Calculated results with some random noise added

Q: What does approximate r2SCAN give for the +2 state of interstitial Mn atoms in GaAs (zinc-blende, unpaired electrons: 5)?
A: The long-range migration barrier (in all three dimensions) is 0.52 eV.

Task: estimate the approximate r2SCAN result for N migration by the interstitial mechanism in MoS2 (P63/mmc) (bulk 2H, charge 0, unpaired electrons: 1).
Answer: migration energy (within the (0 0 1) plane) 2.1 eV

Task: estimate the approximate r2SCAN result for mobile interstitial Zn, q = +2 in SiO2 (α-quartz).
Answer: migration barrier (along [0 0 1]) 0.19 eV

Q: What does approximate HSE06 give for titanium migration by the interstitial mechanism in Ga2O3 (C2/m) (β-phase, charge +4)?
A: The energy barrier for diffusion (excluding formation) (along [0 0 1]) is 0.88 eV.

Q: What does approximate r2SCAN give for Ag migration by the interstitial mechanism in GeO2 (P42/mnm) (rutile, charge +1)?
A: The rate-limiting migration barrier (along [0 0 1]) is 0.2 eV.

Task: estimate the approximate r2SCAN result for the +2 state of Hf interstitial in Sc2O3 (bixbyite, unpaired electrons: 2).
Answer: energy barrier for diffusion (excluding formation) (in all three dimensions) 2.86 eV

Q: What does approximate HSE06 give for nitrogen hopping via vacancies in Al2O3 (R-3c) (corundum, on O's site, paired with a vacancy of O, charge -1) (remark: At the highest saddle the closed shell isn't the lowest electronic state)?
A: The rate-limiting migration barrier (in all three dimensions) is 5.36 eV.

Q: What does approximate r2SCAN give for Ru_int^0 in ZnTe (F-43m) (zinc-blende, unpaired electrons: 2) (remark: The search reached its limit of time before it had tried every likely hop, so a lower path is likelier than usual)?
A: The migration barrier (in all three dimensions) is 1.25 eV.

Task: estimate the approximate r2SCAN result for B_int in TiC (Fm-3m) (rock-salt).
Answer: migration barrier (in all three dimensions) 1.41 eV

Task: estimate the approximate r2SCAN result for O-site F with an adjacent O vacancy, q = +1 in polar orthorhombic HfO2 (remark: At the highest saddle the closed shell isn't the lowest electronic state; If the spin changes on the way, to 2 unpaired electrons, the barrier in r2SCAN could be as low as 2.42 eV; If the spin changes on the way, to 2 unpaired electrons, the barrier in HSE06 could be as low as 2.57 eV; In r2SCAN, in the smaller cell, this record's own spin lies at only 1.73 eV at the highest saddle of the path with 2 unpaired electrons).
Answer: diffusion barrier (along [0 0 1]) 3.08 eV

Task: estimate the approximate HSE06 result for C_O + V_O complex in charge state 0 in BeO (wurtzite).
Answer: migration barrier (within the (0 0 1) plane) 2.72 eV

Task: estimate the approximate r2SCAN result for diffusing Fe interstitials [+3] in anatase TiO2 (unpaired electrons: 5).
Answer: hopping barrier for long-range diffusion (in all three dimensions) 0.96 eV